These calculated values have been blurred a little, so none is exact

hexagonal La2O3, pair made of Sr at the La position and an O monovacancy (SrLa–VO) / approximate HSE / association energy (energy released on pairing) for Sr_La^{-1} + V_O^{0} -> (Sr_La-V_O)^{-1}: -0.19 eV
bixbyite In2O3, pair made of Mg at the In position and Sn at the In position (MgIn–SnIn) / approximate HSE / association energy (energy released on pairing) for Fermi level in the middle of the gap: 0.53 eV